{"formula": "AuTm2", "sg": "I4/mmm, #139", "xc": "ML-r2SCAN meta-GGA", "N(EF) [per eV per atom]": 0.71}
{"formula": "NiSc3O6", "sg": "P1, #1", "xc": "ML-r2SCAN+U and HSE06", "largest longitudinal component of the piezoelectric stress tensor in any direction [C m⁻²]": 0.96}
{"formula": "Y5Mg4Zn28", "sg": "Cmmm, #65", "xc": "ML-r2SCAN meta-GGA", "interband ε2 at 2 eV": 27.5}
{"formula": "Zn2TeSe", "sg": "R3m", "case": "F on Se's site, in the growth that favours it most", "xc": "ML-r2SCAN+rVV10 with HSE06 band edges", "remark": "further charges may be stable", "defect formation energy at the valence band maximum (q = +1) [eV]": 0.71}
{"formula": "Mg8In2Pt", "sg": "C2/m, #12", "xc": "ML-r2SCAN meta-GGA", "ρλ product along the best axis [×10⁻¹⁶ Ω m²]": 13.6}
{"formula": "Y3NiRu2In3", "sg": "P-62m, #189", "xc": "ML-r2SCAN meta-GGA", "CIE 1976 lightness": 78.7}
{"formula": "EuMn3S4", "sg": "Pa-3, #205", "xc": "ML-r2SCAN meta-GGA", "E(lowest non-FM order) − E(FM) [meV per magnetic atom]": -132}
{"formula": "Ge2SbTeAs4", "sg": "P-6m2", "xc": "ML-r2SCAN+rVV10", "elastic stiffness constant C33 [GPa]": 38}
{"formula": "Y3TcSe4O4", "sg": "P21/c, #14", "xc": "ML-r2SCAN shifted to the HSE06 gap", "predicted energy difference ΔE (absorption onset minus band gap) [eV]": 0.082}
{"formula": "CrIn3Si3RhAu2", "sg": "P4mm, #99", "xc": "ML-r2SCAN meta-GGA", "interband ε2 at 2 eV": 23.8}
{"formula": "P63/mmc TaS2(0001) on P6/mmm YSi2(10-11)", "xc": "ML-r2SCAN+rVV10", "V_CPD [eV]": 1.96}
{"formula": "BaAlF5", "sg": "C2/c", "xc": "ML-r2SCAN shifted to the HSE06 gap", "ideal solar cell efficiency for a 0.5 μm thick absorber with direct absorption only [%]": 0.0}
{"formula": "LiTa(PO4)(OH)", "sg": "P-1, #2", "xc": "ML-r2SCAN+U+rVV10", "mass per unit volume [g/cm³]": 4.86}
{"formula": "LiInW2O8 (lithium indium tungstate)", "sg": "C2/c, #15", "case": "T/K = 300", "xc": "ML-r2SCAN+U", "median speed of heat-carrying phonons [km s⁻¹]": 2.45}
{"formula": "K3Cr3ZrS8", "sg": "P21/m, #11", "xc": "ML-HSE06 hybrid DFT", "bandgap calculated with spin–orbit coupling (SOC) [eV]": 2.26}
{"formula": "TeH18C14N4O10", "sg": "P-1, #2", "xc": "ML-r2SCAN with spin–orbit coupling", "conduction band spin splitting parameter αc [eV Å]": 0.0000}